formula & symmetry & system & theory & remark & result \\
\hline
ordered Mg0.25Zn0.75Se(230) & Pmn21, No. 31 & - & ML-r2SCAN+rVV10 & - & surface energy per unit area 0.51 J/m2 \\
SiGe (Ge content 93.75%)/SiGe (Ge content 50%) heterojunction, pseudomorphic on Si(110) & - & - & ML-HSE06 with spin–orbit coupling & this method failed a lab check & ΔEv (Si0.0625Ge0.9375 relative to Si0.5Ge0.5) 0.49 eV \\
glassy Si3Se16S81 & - & - & ML-r2SCAN+D3 & a learned potential made the glass & ΔEf -0.02 eV/atom \\
Cs10Sr3Fe4I2O12 & I4/mmm & - & ML-r2SCAN+U and HSE06 & - & ε(0) 11.9 \\
AlGe3N & I4/mcm, No. 140 & - & ML-DFT-r2SCAN & - & intrinsic resistivity at 300 K 41.6 micro-ohm cm \\
glassy (SrO)0.88(HfO2)0.12 & - & - & ML-r2SCAN+rVV10 & a learned potential made the glass & Young's modulus 57 GPa \\
strontium yttrate (SrY2O4) & Fd-3m, No. 227 & - & ML-DFT-HSE06 & - & high-frequency dielectric constant 3.32 \\
HfMg4VIn2N8 & I4/mmm & - & ML-DFT-HSE06 & - & estimated Eg 0.00 eV \\
Mo2Mg2PbSr3O12 & F-43m, No. 216 & - & ML-r2SCANh & - & formation enthalpy -2.65 eV/atom \\
Mg(0001)/La-terminated La2SiO5(010) & - & - & ML-r2SCAN+rVV10 with HSE06 band edges & - & electron injection barrier 1.48 eV \\
germanium disulphide (GeS2) & Fdd2, No. 43 & fluorine replacing sulfur (F_{S}) & ML-r2SCAN+rVV10 with HSE06 band edges & further charges may be stable & E(+/0) - E_VBM 1.78 eV \\
Y2OI4(010) & C2/m, No. 12 & - & ML-r2SCAN+rVV10 & - & ionization energy 6.44 eV \\